Surrogate-model predictions

Within ML-HSE, Al on B's site next to interstitial O in cubic BAs (space group F-43m) is found to have a pair binding energy (neutral pair from neutral constituents, positive if bound) of 0.18 eV.

Within ML-predicted HSE, As on Hf's site next to In on Hf's site in HfO2 (space group Pca21) is found to have a pair binding energy (neutral pair from neutral constituents, positive if bound) of 3.37 eV.

Be on Ga's site next to Fe on Ga's site in zinc-blende GaAs (space group F-43m) was studied in estimated HSE, where its pair binding energy (n-type limit, EF = Ec, positive if bound) equals -0.31 eV.

Within ML-predicted HSE, Ba on Zr's site next to Sc on Hf's site in HfZrO4 (space group Pc) (an ordered alloy) is found to have a pair binding energy (Ba_{Zr}⁰ + Sc_{Hf}⁻¹ ⇌ (Ba_{Zr}-Sc_{Hf})⁻¹, positive if bound) of 0.49 eV.

A pair made of Sn on the Zn site and the Be interstitial in zinc monoxide was studied in ML-estimated HSE, where its pair binding energy (Sn_{Zn}⁺² + Be_{i}⁺² ⇌ (Sn_{Zn}-Be_{i})⁺⁴, positive if bound) equals -1.81 eV.

Within ML-HSE, a pair made of N on the O site and Na on the Ge site in hexagonal germanium oxide is found to have a pair binding energy (N_{O}⁰ + Na_{Ge}⁰ ⇌ (N_{O}-Na_{Ge})⁰, positive if bound) of 3.24 eV.

A pair made of Hf on the Y site and Ti on the Y site in C-type yttrium(III) oxide was studied in estimated HSE, where its pair binding energy (Hf_{Y}⁺¹ + Ti_{Y}⁰ ⇌ (Hf_{Y}-Ti_{Y})⁺¹, positive if bound) equals 0.14 eV.

A pair made of Hf on the Si site and Sn on the Si site in beta-trisilicon tetranitride was studied in ML-estimated HSE, where its pair binding energy (n-type limit, EF = Ec, positive if bound) equals -1.29 eV.

A pair made of As on the Si site and O on the Si site in 4H-carborundum was studied in ML-estimated HSE, where its pair binding energy (As_{Si}⁺¹ + O_{Si}⁻¹ ⇌ (As_{Si}-O_{Si})⁰, positive if bound) equals 1.07 eV.

A pair made of Al on the Cd site and a Te vacancy defect in cadmium(II) telluride was studied in ML-HSE, where its pair binding energy (neutral pair from neutral constituents, positive if bound) equals 0 eV.

Within ML-HSE, a pair made of Ca on the In site and an O vacancy defect in c-indium sesquioxide is found to have a pair binding energy (Fermi level at the host's own trapped hole's level, positive if bound) of 0.28 eV.

O on Si's site next to Te on Si's site in diamond cubic Si (space group Fd-3m) was studied in estimated HSE, where its pair binding energy (O_{Si}⁰ + Te_{Si}⁰ ⇌ (O_{Si}-Te_{Si})⁰, positive if bound) equals 2.56 eV.

Within ML-predicted HSE, a pair made of Sn on the La site and W on the La site in hexagonal lanthanum(III) oxide (space group P-3m1, no. 164) is found to have a pair binding energy (Sn_{La}⁻¹ + W_{La}⁻¹ ⇌ (Sn_{La}-W_{La})⁻², positive if bound) of 0.53 eV.

A pair made of Al on the Mg site and As on the Mg site in magnesium monoxide was studied in estimated HSE, where its pair binding energy (neutral pair from neutral constituents, positive if bound) equals 2.39 eV.

A pair made of Ba on the Zr site and the H interstitial in m-zirconium oxide was studied in ML-estimated HSE, where its pair binding energy (Ba_{Zr}⁻² + H_{i}⁺¹ ⇌ (Ba_{Zr}-H_{i})⁻¹, positive if bound) equals 0.71 eV.

Within ML-estimated HSE, B on Ga's site next to interstitial C in wurtzite GaN (space group P63mc) is found to have a pair binding energy (n-type limit, EF = Ec, positive if bound) of 1.58 eV.

A pair made of Ga on the In site and O on the P site in indium monophosphide was studied in ML-predicted HSE, where its pair binding energy (Ga_{In}⁰ + O_{P}⁺¹ ⇌ (Ga_{In}-O_{P})⁺¹, positive if bound) equals 0.2 eV.

Within ML-predicted HSE, a vacancy of S next to interstitial O in 2H-WS2 (space group P63/mmc) is found to have a pair binding energy (neutral pair from neutral constituents, positive if bound) of 1.51 eV.

Within ML-predicted HSE, a pair made of N on the O site and S on the O site in zircon-type ZrSiO4 is found to have a pair binding energy (N_{O}⁰ + S_{O}⁺² ⇌ (N_{O}-S_{O})⁺², positive if bound) of 1.87 eV.

Within ML-estimated HSE, a pair made of Ti on the Al site and the Fe interstitial in aluminium nitride is found to have a pair binding energy (n-type limit, EF = Ec, positive if bound) of 0.85 eV.

Within ML-HSE, a pair made of In on the Mo site and a S vacancy defect in 2H-molybdenum(IV) sulfide is found to have a pair binding energy (In_{Mo}⁻¹ + Vac_{S}⁰ + h⁺ ⇌ (In_{Mo}-Vac_{S})⁰, positive if bound) of 0.65 eV.

Within surrogate HSE, Nb on Si's site next to interstitial O in alpha-quartz SiO2 (space group P3221) is found to have a pair binding energy (Nb_{Si}⁺¹ + O_{i}⁻² ⇌ (Nb_{Si}-O_{i})⁻¹, positive if bound) of 4.07 eV.

A pair made of F on the S site and a S self-interstitial in zinc-blende ZnS (space group F-43m, no. 216) was studied in ML-estimated HSE, where its pair binding energy (neutral pair from neutral constituents, positive if bound) equals 1.73 eV.

A pair made of Ca on the W site and the O interstitial in 2H-tungsten(IV) selenide (space group P63/mmc, no. 194) was studied in estimated HSE, where its pair binding energy (Ca_{W}⁰ + O_{i}⁰ + h⁺ ⇌ (Ca_{W}-O_{i})⁺¹, positive if bound) equals 1.06 eV.